* TiNb2Pt intermetallic (P4mm): ML-r2SCAN imaginary part of the dielectric constant due to interband transitions at 1.25 eV 51.8
* Sc4Mg3V (C2): ML-r2SCAN imaginary part of the dielectric constant due to interband transitions at 1.25 eV 26.9
* NiPd4In3 intermetallic (I4/mmm): ML-r2SCAN imaginary part of the dielectric constant due to interband transitions at 1.25 eV 23.6
* Cr4GeAsS2 (P2/m): ML-r²SCAN+rVV10 imaginary part of the dielectric constant due to interband transitions at 1.25 eV 15.6
* Ni2OsIr intermetallic (I-4m2): ML-r2SCAN imaginary part of the dielectric constant due to interband transitions at 1.25 eV 64
* Mg5PtIn2 (Pbam): ML-r2SCAN imaginary part of the dielectric constant due to interband transitions at 1.25 eV 40.8
* Sr2MgZn2 (Immm): ML-r2SCAN imaginary part of the dielectric constant due to interband transitions at 1.25 eV 23.0
* barium cobalt cadmium nitride Ba2CoCdN (P4/mmm): ML-r2SCAN imaginary part of the dielectric constant due to interband transitions at 1.25 eV 15.6
* K5Bi intermetallic (Cmmm): ML-r2SCAN imaginary part of the dielectric constant due to interband transitions at 1.25 eV 6.1
* Y2PtAuZn6 intermetallic (C2/m): ML-r2SCAN imaginary part of the dielectric constant due to interband transitions at 1.25 eV 33.6
* scandium rhodium sulfide ScRh3S2 (P-3m1): ML-r2SCAN imaginary part of the dielectric constant due to interband transitions at 1.25 eV 24.4
* BaAg3Ga2 intermetallic (Pca2_1): ML-r2SCAN imaginary part of the dielectric constant due to interband transitions at 1.25 eV 30.9
* potassium carbide KC6 (P6_3/mmc): ML-r2SCAN imaginary part of the dielectric constant due to interband transitions at 1.25 eV 0.83
* Zr3IrRu5 (P-62m): ML-r2SCAN imaginary part of the dielectric constant due to interband transitions at 1.25 eV 43.9
* La4Pt3Ga intermetallic (Pmm2): ML-r2SCAN imaginary part of the dielectric constant due to interband transitions at 1.25 eV 23.5
* Sc3Li4Sn intermetallic (R-3m): ML-r2SCAN imaginary part of the dielectric constant due to interband transitions at 1.25 eV 19.6